Approximate values from a learned model for known or invented materials (not simulated directly).

Crystal & Symmetry & Theory & Spin-orbit-induced spin splitting in the conduction band [meV] \\
\hline
BiGaV2O8 & No. 164 & ML-r²SCAN + spin-orbit coupling & 0 \\